Moreover, Co<sub>2</sub>Ge<sub>3</sub> has an ML-estimated shear modulus of 71 gigapascals.